{"compound": "Bi2Li4O", "space_group": "#1", "method": "ML-GW (G0W0@r2SCAN)", "predicted direct band gap [eV]": 1.0}
{"compound": "SnMgCu2Se2S2", "space_group": "#42", "method": "ML-HSE06", "predicted direct band gap [eV]": 1.2}
{"compound": "Mg2CdSi3Ag6Te12", "space_group": "I-4", "method": "ML-r2SCAN", "predicted direct band gap [eV]": 1.2}
{"compound": "GaYSe2", "space_group": "#12", "method": "ML-r2SCAN+rVV10", "predicted direct band gap [eV]": 1.2}
{"compound": "SnNb2Ca2O10", "space_group": "#14", "method": "ML-r2SCAN+rVV10", "predicted direct band gap [eV]": 2.8}
{"compound": "Cu6Ga3Zn3Al5Se12S6", "space_group": "#6", "method": "ML-r2SCAN", "predicted direct band gap [eV]": 1.2}
{"compound": "K6FeS4O16", "space_group": "#14", "method": "ML-HSE06", "predicted direct band gap [eV]": 4.4}
{"compound": "CrH2S3O10", "space_group": "#14", "method": "ML-r2SCAN+U", "predicted direct band gap [eV]": 2.2}
{"compound": "Ba13V2H6O15", "space_group": "C2", "method": "ML-r2SCAN", "predicted direct band gap [eV]": 2.5}
{"compound": "SnCo2Al2La4O14", "space_group": "#76", "method": "ML-r2SCAN+U", "predicted direct band gap [eV]": 2.0}
{"compound": "K2TmPt2O2N3", "space_group": "R-3m", "method": "ML-HSE06", "remark": "4f levels left out", "predicted direct band gap [eV]": 2.4}
{"compound": "AlGaSe3", "space_group": "#160", "method": "ML-HSE06", "predicted direct band gap [eV]": 1.9}